{"formula": "crystalline MoAlW2 gate electrode on a-Al2O3", "xc": "ML-r²SCAN", "remark": "a learned potential made the glass; this method failed a lab check", "effective work function [eV]": 4.1}
{"formula": "TiTl on amorphous ZrO2 with 7 O/nm² between them", "xc": "ML-r²SCAN", "remark": "a learned potential made the glass; this method failed a lab check", "effective work function [eV]": 4.0}
{"formula": "W3Rh gate electrode on a-ZrO2", "xc": "ML-r²SCAN", "remark": "a learned potential made the glass; this method failed a lab check", "effective work function [eV]": 4.2}
{"formula": "Zn3Zr gate electrode on a-ZrO2", "xc": "ML-r²SCAN", "remark": "a learned potential made the glass; this method failed a lab check", "effective work function [eV]": 3.8}
{"formula": "MoY gate electrode on a-HfO2", "xc": "ML-r²SCAN", "remark": "a learned potential made the glass; this method failed a lab check", "effective work function [eV]": 3.3}
{"formula": "MgOs gate electrode on a-HfO2", "xc": "ML-r²SCAN", "remark": "a learned potential made the glass; this method failed a lab check", "effective work function [eV]": 3.4}
{"formula": "BiHf gate electrode on a-HfO2", "xc": "ML-r²SCAN", "remark": "a learned potential made the glass; this method failed a lab check", "effective work function [eV]": 3.6}
{"formula": "crystalline Ta3Ni gate electrode on a-Al2O3", "xc": "ML-r²SCAN", "remark": "a learned potential made the glass; this method failed a lab check", "effective work function [eV]": 4.0}
{"formula": "SbHo gate electrode on a-Al2O3", "xc": "ML-r²SCAN", "remark": "a learned potential made the glass; this method failed a lab check", "effective work function [eV]": 3.5}
{"formula": "crystalline Ga3Au gate electrode on a-HfO2", "xc": "ML-r²SCAN", "remark": "a learned potential made the glass; this method failed a lab check", "effective work function [eV]": 4.0}
{"formula": "VSc gate electrode on a-SiO2", "xc": "ML-r²SCAN", "remark": "a learned potential made the glass; this method failed a lab check", "effective work function [eV]": 3.3}
{"formula": "Ir3Cd gate electrode on a-Al2O3", "xc": "ML-r²SCAN", "remark": "a learned potential made the glass; this method failed a lab check", "effective work function [eV]": 4.3}
{"formula": "Ga3Cu gate electrode on a-ZrO2", "xc": "ML-r²SCAN", "remark": "a learned potential made the glass; this method failed a lab check", "effective work function [eV]": 3.9}
{"formula": "Cr3Pt gate electrode on a-Al2O3, interfacial oxygen 2 nm⁻²", "xc": "ML-r²SCAN", "remark": "a learned potential made the glass; this method failed a lab check", "effective work function [eV]": 4.6}
{"formula": "Ta3W on amorphous Al2O3 with 7 O/nm² between them", "xc": "ML-r²SCAN", "remark": "a learned potential made the glass; this method failed a lab check", "effective work function [eV]": 4.3}
{"formula": "crystalline HfWC2 gate electrode on a-HfSiO4", "xc": "ML-r²SCAN", "remark": "a learned potential made the glass; this method failed a lab check", "effective work function [eV]": 4.3}